Estimates for ideal, clean interfaces

At the ML-estimated r²SCAN+rVV10 level, RuAl(110) on LiAlO2(100) (γ-LiAlO2 structure) (remark: this method failed a lab check: a work of adhesion's change between two substrates) shows a separation work of 0.63 J/m^2.

At the ML-estimated r²SCAN+rVV10 level, indium bismuthide (102) on ferric oxide (011̄2) (remark: this method failed a lab check: work of separation) shows an ideal work of separation (W_sep) of 0.67 J/m^2.

At the ML-estimated r²SCAN+rVV10 level, CoGa (110) on NdRhO₃ (001) (remark: this method failed a lab check: work of separation) shows an ideal work of separation (W_sep) of 2.28 J/m^2.

At the ML-estimated r²SCAN+rVV10 level, I4/mmm VNi3(101) on P4/mmm MnPd(001) shows an ideal work of separation (W_sep) of 4.44 J/m^2.

According to ML-estimated r²SCAN+rVV10, Fm-3m Co2MnSi(110) on I-42d AgAlTe2(101) (remark: this method failed a lab check: work of separation) has an ideal work of separation (W_sep) of 1.51 J/m^2.

At the ML-estimated r²SCAN+rVV10 level, P21/m TaSe3(10-1) on Im-3m Fe(110) shows an ideal work of separation (W_sep) of 1.62 J/m^2.

At the ML-estimated r²SCAN+rVV10 level, the interface between strontium (001) and wurtzite-type aluminum nitride (101̄0) (remark: this method failed its lab check) shows a separation work of 1.42 J/m^2.

According to ML-estimated r²SCAN+rVV10, R-3m CdCN2(01-12) on F-43m TbNiSb(110) has an ideal work of separation (W_sep) of 1.16 J/m^2.

At the ML-estimated r²SCAN+rVV10 level, praseodymium dihydride (110) on terbium oxytelluride (103) (remark: this method failed a lab check: work of separation) shows an ideal work of separation (W_sep) of 1.35 J/m^2.

According to ML-estimated r²SCAN+rVV10, neodymium monotelluride (100) on indium phosphide (110) (remark: this method failed a lab check: work of separation) has an ideal work of separation (W_sep) of 0.86 J/m^2.

At the ML-estimated r²SCAN+rVV10 level, pentavanadium trisilicide (110) on trigonal silica (011̄1) (remark: this method failed a lab check: work of separation) shows an ideal work of separation (W_sep) of 2.39 J/m^2.

At the ML-estimated r²SCAN+rVV10 level, sodium azide (112̄0) on copper gallium sulfide (101) shows an ideal work of separation (W_sep) of 0.91 J/m^2.